Rb2CdBr2F2 in I4/mmm / ML-r2SCAN meta-GGA / predicted least direct gap with spin-orbit coupling: 3.88 eV
LiScNiSi in F-43m / ML-HSE06 hybrid DFT / predicted least direct gap with spin-orbit coupling: 1.56 eV
RhAlO3 in Pnma / ML-r2SCAN meta-GGA / predicted least direct gap with spin-orbit coupling: 1.89 eV
Mg2Se in P42_12 / ML-HSE06 hybrid DFT / predicted least direct gap with spin-orbit coupling: 0.92 eV
NaPb in I4_1/acd / ML-r2SCAN meta-GGA / predicted least direct gap with spin-orbit coupling: 0.31 eV
FrK3Se2 in Pmc2_1 / ML-HSE06 hybrid DFT / predicted least direct gap with spin-orbit coupling: 2.68 eV
MgSb2Te4 in Cmcm / ML-HSE06 hybrid DFT / predicted least direct gap with spin-orbit coupling: 0.50 eV
CsNaWS4 in R3 / ML-r2SCAN+rVV10 / predicted least direct gap with spin-orbit coupling: 2.13 eV
Ag4CdP12 in Pbcn / ML-r2SCAN+rVV10 / predicted least direct gap with spin-orbit coupling: 1.21 eV
Sr3Th2HfP6 in C2/m / ML-GW (G0W0@HSE06) / predicted least direct gap with spin-orbit coupling: 1.08 eV
Sr2ZnSiS5 in Pnma / ML-HSE06 hybrid DFT / predicted least direct gap with spin-orbit coupling: 3.81 eV
K3Sr2BiO6 in C2/m / ML-r2SCAN meta-GGA / predicted least direct gap with spin-orbit coupling: 2.23 eV
TlAg2AlSe4 in I-4 / ML-r2SCAN+rVV10 / predicted least direct gap with spin-orbit coupling: 0.40 eV
Ag3ScCl6 in R-3 / ML-r2SCAN+rVV10 / predicted least direct gap with spin-orbit coupling: 3.03 eV
Rb2U3O8(TeO3)2 in Pmna / ML-HSE06 hybrid DFT / predicted least direct gap with spin-orbit coupling: 3.57 eV
Ba4CaAu2O8 in I4/mmm / ML-HSE06 hybrid DFT / predicted least direct gap with spin-orbit coupling: 2.75 eV
Rb2Li4LaScO6 in P1 / ML-HSE06 hybrid DFT / predicted least direct gap with spin-orbit coupling: 5.31 eV
Na2SnSO6 in P2_1/c / ML-HSE06 hybrid DFT / predicted least direct gap with spin-orbit coupling: 3.97 eV
Al4GeSe7 in Pmn2_1 / ML-HSE06 hybrid DFT / predicted least direct gap with spin-orbit coupling: 3.24 eV
Sr2Ac2S5 in Cmce / ML-HSE06 hybrid DFT / predicted least direct gap with spin-orbit coupling: 3.02 eV
Ca2Zn2SbAsF2 in P4mm / ML-HSE06 hybrid DFT / predicted least direct gap with spin-orbit coupling: 0.85 eV
Rb2CdCl2F2 in I4/mmm / ML-r2SCAN meta-GGA / predicted least direct gap with spin-orbit coupling: 4.68 eV
Zr3Au3Sb4 in I-43d / ML-r2SCAN meta-GGA / predicted least direct gap with spin-orbit coupling: 0.71 eV
Rh2Se2BrCl in Cm / ML-r2SCAN+rVV10 / predicted least direct gap with spin-orbit coupling: 1.04 eV